Estimated by a model fitted to DFT

[ML-estimated r2SCAN] GaN (P63mc), Mn migration by the vacancy mechanism, wurtzite, on Ga's site, paired with a vacancy of Ga, charge -3: hopping barrier for long-range diffusion = 2.11 eV